The following values are all machine-learning estimates of the named functional's results, rather than calculations or measurements. Some random noise has been added.

With exchange and correlation described by ML-estimated HSE06, the association energy (energy released on pairing, with all species neutral) for the Cd-on-Ge substitution as a nearest neighbour of Sn at a site normally held by Ge in SiGe, ordered as zinc blende (the real alloy is random) is 0.3 eV.
The ML-estimated r2SCAN prediction for the segregation energy of the Co interstitial placed at the Pd (fcc)-on-Si(001) interface (remark: an idealized interface) is -1.2 eV.
ML-estimated HSE06 puts the total cluster binding energy for a single Zn3MgV defect in Si (Fd-3m) (remark: all defects neutral) at 6.7 eV.
System: the nearest-neighbour pair of Si substituting for W and a single O atom replacing S in WS2 (P63/mmc); functional: ML-estimated HSE06; defect binding energy (pair and separate parts all uncharged, positive means bound): about 0.38 eV.
We report the ML-estimated r2SCAN interface segregation energy (lowest-energy interface site minus semiconductor bulk site) for substitutional Te on the Si site at the interface that Si(001) forms with TiRh3 (relaxed from COD 1537861) (remark: an idealized interface) as about -1.6 eV.
For a system consisting of IrO2(110) (rutile structure) coated with Pd(001), with H at 0.62 monolayer coverage at the boundary (remark: not checked against measurements), the ML-estimated r2SCAN relaxed separation energy per unit area is 1.1 J/m².
System: a film of Bi(0001) on ZrO2(001) (baddeleyite structure) with 7.5e14 atoms/cm² of F at the interface (remark: not checked against measurements); functional: ML-estimated r2SCAN; impurity-modified work of separation: about 1.3 J/m².
For IrO2(101) (rutile structure) coated with Ir(001), with C at a coverage of 0.85 ML at the boundary (remark: not checked against measurements), we find the ML-estimated r2SCAN relaxed separation work to be about 2.3 J/m2.
For Nb5Si3 on Ge(111) with the Co_i defect at the interface (remark: an idealized interface), ML-estimated r2SCAN gives the segregation energy (dopant energy at the best interface site minus that inside the semiconductor) as -2.4 eV.
The ML-estimated r2SCAN+rVV10 number for the impurity-modified work of separation of RuAl(110) bonded to Al2O3(100) (β-gallia structure) with 5.1e14 atoms/cm² of P in between (remark: this method failed a lab check: a work of adhesion's change between two substrates) is 0.5 J/m².
For Cu(001) on V-ended V2AlC(0001) (211 MAX structure) with F at a coverage of 0.88 ML trapped beneath the film (remark: not checked against measurements), the work of adhesion (energy per area to part the interface into relaxed surfaces, leaving the impurity where the energy is lower) at the ML-estimated r2SCAN level of theory is 0.16 J/m2.
We consider the 1NN complex of substitutional Cr on the Hf site with interstitial Li in Hf0.5Zr0.5O2 in hafnia's polar orthorhombic form, with Hf and Zr in alternate (001) planes (remark: all defects neutral), for which the ML-estimated HSE06 pairwise binding energy is about 4.6 eV.
The ML-estimated HSE06 number for the pair binding energy (energy of the isolated neutral defects minus that of the neutral pair) of one S atom in an interstitial position as a nearest neighbour of N at a site normally held by Sb in GaSb is about 2.1 eV.
The ML-estimated HSE06 value of the pairing energy (isolated neutral defects minus neutral pair, positive if bound) for the 1NN complex of substitutional Cl with a substitutional Zr atom in Ge is about 2.4 eV.
